* amorphous Au75Al13Mg12 oxide: ML-r2SCAN (remark: a learned potential made the glass) static dielectric constant ε_0 13.0
* amorphous Zr-Hf-Y-Si-O (cation ratio Zr:Hf:Y:Si = 37:23:22:18): ML-r²SCAN+rVV10 (remark: a learned potential made the glass) density ρ 5.83 g/cc